Machine-learning estimates, not calculations

compound & symmetry & system & functional & remark & result \\
\hline
beryllium monoxide & P6$_3$mc, #186 & molybdenum diffusing interstitially, wurtzite, q = +2 & surrogate HSE06 & - & migration barrier 2.17 eV \\
zinc-blende GaAs & F-43m & Al on Ga's site next to Re on Ga's site & ML-estimated HSE06 & shallow levels aren't counted & acceptor level (0/-) above E$_v$ 1.26 eV \\
zinc-blende InP & F-43m & C on In's site next to interstitial Ni & ML-HSE06 & shallow levels aren't counted & transition level (+/-) above E$_v$ 1.14 eV \\
zinc-blende CdTe & F-43m & Ag on Cd's site next to Br on Te's site & ML-predicted HSE06 & - & binding energy E$_b$ for n-type limit, E$_F$ = E$_c$ (> 0 is attractive) 0.55 eV \\